Estimated by a model fitted to DFT

compound  symmetry  system  method  result
monoclinic ordered Hf0.5Zr0.5O2  Pc  tantalum on the zirconium site complexed with lutetium on the zirconium site, long-range-ordered alloy  surrogate DFT-HSE06  pair binding energy (energy cost of separating the pair) for Fermi energy at mid-gap 0.21 eV
HfSiO4  I41/amd  F on O's site next to Sr on Si's site  ML-DFT-HSE06  pair binding energy (energy cost of separating the pair) for F(O)^+ + Sr(Si)^0 → (F(O)-Sr(Si))^+ 1.51 eV
4H-silicon carbide  -  interstitial sodium atom complexed with fluorine on the carbon site  ML-estimated DFT-HSE06  pair binding energy (energy cost of separating the pair) for F(C)^3+ + Na(i)^+ → (F(C)-Na(i))^4+ -1.2 eV
monoclinic hafnium oxide  -  interstitial nitrogen atom complexed with an interstitial iron atom  ML-estimated DFT-HSE06  pair binding energy (energy cost of separating the pair) for Fe(i)^2+ + N(i)^2+ → (Fe(i)-N(i))^4+ -0.35 eV
monoclinic zirconia  -  rhenium on the zirconium site complexed with cadmium on the zirconium site  ML-predicted DFT-HSE06  pair binding energy (energy cost of separating the pair) for neutral pair from neutral constituents 5.2 eV
wurtzite GaN  P63mc  Ge on Ga's site next to Ti on Ga's site  ML-predicted DFT-HSE06  pair binding energy (energy cost of separating the pair) for Ge(Ga)^+ + Ti(Ga)^+ → (Ge(Ga)-Ti(Ga))^2+ -0.44 eV
beta-gallium oxide  -  hafnium on the gallium site complexed with arsenic on the oxygen site  ML-predicted DFT-HSE06  pair binding energy (energy cost of separating the pair) for As(O)^- + Hf(Ga)^+ → (As(O)-Hf(Ga))^0 0.21 eV
diamond cubic silicon  Fd-3m  interstitial carbon atom complexed with a substitutional palladium impurity  ML-estimated DFT-HSE06  pair binding energy (energy cost of separating the pair) for Pd(Si)^+ + C(i)^0 → (Pd(Si)-C(i))^+ 1.42 eV
sphalerite zinc telluride  -  interstitial nitrogen atom complexed with carbon on the tellurium site  ML-predicted DFT-HSE06  pair binding energy (energy cost of separating the pair) for Fermi energy at the conduction band edge -0.36 eV
alpha-alumina  -  interstitial vanadium atom complexed with an interstitial carbon atom  ML-estimated DFT-HSE06  pair binding energy (energy cost of separating the pair) for neutral pair from neutral constituents 3.88 eV
quartz (silica)  P3221  scandium on the silicon site complexed with iron on the silicon site  ML-DFT-HSE06  pair binding energy (energy cost of separating the pair) for Fermi energy at the valence band edge 0.5 eV
zincite (zinc oxide)  -  silicon on the oxygen site complexed with sulfur on the oxygen site  surrogate DFT-HSE06  pair binding energy (energy cost of separating the pair) for neutral pair from neutral constituents 0.32 eV